Machine-learning estimates, not calculations

surrogate hybrid DFT (HSE06) gives the K-Mg pair (K_i–Mg_Si) in beta-silicon nitride a binding energy of the complex for Mg_Si^-1 + K_i^+1 ⇌ (Mg_Si-K_i)^0 (energy released on pairing) of 1.09 eV.
ML-hybrid DFT (HSE06) predicts that the S-Lu pair (S_O–Lu_In) in InGaZnO4 (IGZO) (P2/m) (an ordered alloy) has a binding energy of the complex for neutral defects (energy released on pairing) of -0.13 eV.
ML-predicted hybrid DFT (HSE06) predicts that the Li-P pair (Li_i–P_O) in monoclinic hafnium oxide has a binding energy of the complex for neutral defects (energy released on pairing) of 3.61 eV.
ML-hybrid DFT (HSE06) predicts that the Li-Si pair (Li_i–Si_Sb) in gallium antimonide-I has a binding energy of the complex for neutral defects (energy released on pairing) of 1.02 eV.
ML-hybrid DFT (HSE06) gives the Y-Re pair (Y_Ga–Re_Ga) in monoclinic gallium oxide a binding energy of the complex for Re_Ga^0 + Y_Ga^0 ⇌ (Re_Ga-Y_Ga)^0 (energy released on pairing) of 0.13 eV.
surrogate hybrid DFT (HSE06) predicts that the C-S pair (C_i–S_N) in wurtzite aluminum nitride has a binding energy of the complex for S_N^+1 + C_i^-2 ⇌ (S_N-C_i)^-1 (energy released on pairing) of 1.71 eV.
ML-predicted hybrid DFT (HSE06) predicts that Te on Ge's site next to a vacancy of Ge in diamond-cubic Ge (Fd-3m) has a binding energy of the complex for Te_Ge^+2 + V_Ge^-1 ⇌ (Te_Ge-V_Ge)^+1 (energy released on pairing) of 1.75 eV.
ML-estimated hybrid DFT (HSE06) predicts that the Mo-K pair (Mo_Zr–K_Zr) in monoclinic zirconia (P2_1/c) has a binding energy of the complex for K_Zr^-3 + Mo_Zr^+2 ⇌ (K_Zr-Mo_Zr)^-1 (energy released on pairing) of 1.61 eV.
ML-predicted hybrid DFT (HSE06) predicts that a complex of vanadium replacing Ge and Pd replacing Ge in zinc-blende SiGe (F-43m) (an ordered alloy) has a binding energy of the complex for Pd_Ge^0 + vanadium_Ge^-1 ⇌ (Pd_Ge-vanadium_Ge)^-1 (energy released on pairing) of 0.37 eV.
ML-predicted hybrid DFT (HSE06) predicts that the Co-vacancy pair (Co_i–V_O) in HfSiO4 (hafnium silicate) (I4_1/amd) has a binding energy of the complex for neutral defects (energy released on pairing) of 1.59 eV.
ML-hybrid DFT (HSE06) predicts that the Ca-C pair (Ca_Zr–C_Hf) in HfZrO4 (HZO) (Pc) (an ordered alloy) has a binding energy of the complex for neutral defects (energy released on pairing) of 1.63 eV.
ML-predicted hybrid DFT (HSE06) predicts that Al on Ti's site next to Si on Ti's site in rutile TiO2 (P42/mnm) has a binding energy of the complex for Al_Ti^0 + Si_Ti^+1 ⇌ (Al_Ti-Si_Ti)^+1 (energy released on pairing) of 0.37 eV.